# Properties predicted by machine learning for real and hypothetical materials (not calculations)

Calculations on amorphous Si0.4Mg0.32Al0.28O1.54 with ML-HSE06 (remark: a learned potential made the glass) yield a predicted band gap Eg including band-tail states of 5.36 eV. Calculations on amorphous Y0.56Mg0.23Si0.21O1.49 with ML-HSE06 (remark: a learned potential made the glass) yield a predicted band gap Eg including band-tail states of 5.19 eV.